Rough figures, taken from calculations and perturbed at random.

Q: What is the approximate r2SCAN peak energy of the highest guest-atom jump for V_Cd-mediated Ti_Cd diffusion in CdTe (charge state 0)? A: about 1.0 eV.
The entry for a substitutional sulfur atom neighboring a substitutional gold atom in Si records the approximate HSE06 trap level E_t − E_v (0/-) as 1.00 eV.
Applied to a Σ5(310) grain boundary in Mo with O in hole 1, in a 2-fold cell, approximate r2SCAN (VASP, on a learned potential's structure, coarse mesh) gives the segregation energy per defect as -2.08 eV.
Note that the approximate r2SCAN+rVV10 with HSE06 band edges φ_Bn for 1L-ZrS3 supported on TaN(100) (remark: the sheet didn't stay whole; this method failed a lab check: a barrier's change between two contacts, against spectra) is -0.09 eV.
In approximate r2SCAN+rVV10 with HSE06 band edges, the conduction band offset of PbTiO3 with respect to SrTa2O6 associated with the cubic PbTiO3(110)/α-SrTa2O6(100) interface is -0.55 eV.
We consider the orthorhombic In4Se3(100)/rhombohedral GeSb2Te4(0001) interface, for which the approximate r2SCAN+rVV10 with HSE06 band edges valence band offset of In4Se3 with respect to GeSb2Te4 is about 0.25 eV.
The predicted conduction band offset of NdAlO3 with respect to Si3Ge for R-3c NdAlO3(10-14) on P-4m2 Si3Ge(112) [diamond structure (110)] (remark: 4f levels left out), using approximate r2SCAN+rVV10 with HSE06 band edges, is 0.53 eV.
For the chalcopyrite AgInTe2(001)/cubic CsF(100) interface, the approximate r2SCAN+rVV10 with HSE06 band edges valence band offset of AgInTe2 with respect to CsF is about 2.0 eV.
We report the approximate HSE06 trap depth E_c − E_t (-/2-) for a vanadium dopant on a silicon site neighboring a magnesium dopant on a silicon site in 4H-CSi as about 0.80 eV.
The table lists the approximate HSE06 three-dimensional migration energy for germanium diffusing interstitially in SZn (No. 216, zinc-blende, charge state 0) as 0.53 eV.
In the approximate r2SCAN description of a beryllium dopant on a boron site neighboring antisite boron on the nitrogen sublattice in h-BN, the trap level E_t − E_v (0/-) is 2.44 eV.
Based on approximate r2SCAN+rVV10, the work of separation W_sep for cubic MgSe2(110) on pyrochlore La2Zr2O7(110) is estimated at 0.83 J m⁻².
Within approximate HSE06, the pairing energy (neutral pair from neutral constituents, positive = bound) for interstitial hydrogen neighboring a boron dopant on a silicon site in sinoite (N2OSi2) comes to about 4.93 eV.
For the trap level E_t − E_v (+/0) of a zirconium-site vacancy neighboring a tantalum dopant on a hafnium site in ordered Hf0.5Zr0.5O2 (No. 7, ordered alloy) (remark: Ta_Hf–v_Zr(+1) can rearrange into a lower defect; the host may rearrange around Ta_Hf–v_Zr(+1); the host may rearrange around Ta_Hf–v_Zr(0); Ta_Hf–v_Zr can rearrange into a lower defect), approximate HSE06 yields 1.41 eV.
If approximate r2SCAN is used for scandium substituted for aluminum or gallium at the interface between Al0.5Ga0.5As and the GaAs(001) substrate (1.56×10¹⁴/cm²), the resulting interface segregation energy with respect to a bulk-like site in GaAs is 0.0 eV.
The approximate HSE06 functional places the pairing energy (neutral pair from neutral constituents, positive = bound) for a phosphorus dopant on a selenium site neighboring a molybdenum dopant on a tungsten site in 2H-Se2W at -0.45 eV.
